Estimates, from a fitted model

Columns: ML-estimated atomic volume [Å³]; ML-estimated enthalpy of formation [eV/atom]; ML-estimated linear thermal expansivity [10⁻⁶/K]
C6I4BrCl2N, 25.1 0.20 28.7
ErBiMo2O9, 14.33 -2.27 8.3
Ni2H6C4O4F, 9.26 -0.76 19.6
Co2Ni2Nb2S9, 16.95 -0.79 14.7
Tb5Re2O12, 13.21 -3.19 7.6
Mo17O47 (P2/m, No. 10), 13.94 -1.94 16.6
SnMnRh, 18.56 -0.39 10.1
H9C6ClBrNO, 11.18 -0.23 31.0
ZrCd3Se2Br6, 29.1 -1.18 21.2
EuCo3.75Ni0.25, 14.65 -0.08 12.7
Mn2In3H8N6BrO6, 11.73 -0.81 16.2
Cs2AsHO4 (Pna21, No. 33), 19.34 -1.79 27.1
Zr5Si24 (I-43m, No. 217), 17.08 -0.31 8.2
Ge5Sb3, 24.0 -0.01 13.8
NaHoGe, 23.9 -0.62 18.0
Ta6Se11H, 20.8 -0.88 12.9
Ce0.9La0.1BN2 (P-1, No. 2), 12.38 -1.56 8.4
MnS6Ta3 (P6322, No. 182), 18.07 -1.21 11.0
Ni3Rh2N4O16, 11.64 -0.67 17.1
CdTa5O10H4, 10.38 -2.09 8.4
Li2TiCl6, 21.6 -1.91 32.2
BaHo2CdO5, 14.81 -3.16 11.1
AuMo6Se8, 20.3 -0.52 13.3
RbCa3Ru2O9, 13.98 -2.12 12.7
K9Nd3Si12O32F2, 15.09 -3.14 14.4
K4SrSi3O9, 15.89 -2.88 15.4
HoSiBi2NO8, 13.74 -2.08 10.2
Rb2STe2, 36.9 -0.87 30.4
Ba3SnSi2O9 (P21/c, No. 14), 15.51 -3.12 10.4
Cs2Rb3YbGe3O10, 18.99 -2.29 14.9
Mn3Al2, 13.62 -0.25 16.6
Ba2Co6Ni9 (R-3c, No. 167), 14.34 -0.06 13.4